Surrogate-model predictions for materials that may not exist (not simulated directly)

ML-r²SCAN predicts that Zr2Co3 (Cmce, #64) has a C33 of 210 GPa.
ML-r²SCAN predicts that Ca2YPd2AgIn3 (Amm2, #38) has a C33 of 95 GPa.
ML-r²SCAN gives K2Na3SrB4O12 (Cm, #8) a C33 of 76 GPa.
ML-r²SCAN predicts that Ca2ZnB3 (P-31m, #162) has a C33 of 121 GPa.
ML-r²SCAN gives Ba2PdCuZn4 (Amm2, #38) a C33 of 65 GPa.
ML-r²SCAN predicts that Rh2ZrGe (Cmcm) has a C33 of 288 GPa.
ML-r2SCAN+U predicts that K4GdCrF10 (Pnma, #62) has a C33 of 68 GPa.
ML-r²SCAN predicts that Ca2Ni3P4Ir2Pt5Rh3 (P6_3mc, #186) has a C33 of 296 GPa.
ML-r²SCAN predicts that Ba2Pt3AgGa4 (P-4m2, #115) has a C33 of 104 GPa.
ML-r2SCAN+rVV10 gives Rb3Al10BAs4P8 (P-1, #2) a C33 of 87 GPa.
ML-r2SCAN+U gives MgCr3O6 (R3, #146) a C33 of 322 GPa.
ML-r²SCAN gives V2RuPt (P4/mmm, #123) a C33 of 384 GPa.
ML-r²SCAN gives Tb3Al2In8Au6 (P-3m1, #164) a C33 of 120 GPa.
ML-r²SCAN predicts that GeTiO3 (P2/c, #13) has a C33 of 105 GPa.
ML-r²SCAN predicts that Co3Ni4B3 (P6_3mc, #186) has a C33 of 373 GPa.
ML-r²SCAN predicts that VCo5Zn2 (Pnma, #62) has a C33 of 267 GPa.
ML-r²SCAN gives TiSi4P4 (P1, #1) a C33 of 189 GPa.
ML-r²SCAN predicts that Ba15Mg7In9Ni2 (C2/m, #12) has a C33 of 39 GPa.
ML-r²SCAN gives Ta3Si (Immm, #71) a C33 of 336 GPa.
ML-r²SCAN gives CaYNi8C2 (P6/mmm, #191) a C33 of 303 GPa.
ML-r²SCAN gives TmNiZn (P-62m, #189) a C33 of 126 GPa.
ML-r²SCAN predicts that Sr2Au4Al3Sn (P-4m2, #115) has a C33 of 113 GPa.
ML-r²SCAN predicts that K2Sr(TeO4)2 (R-3m, #166) has a C33 of 77 GPa.
ML-r²SCAN predicts that LaSnO2 (P-3m1, #164) has a C33 of 138 GPa.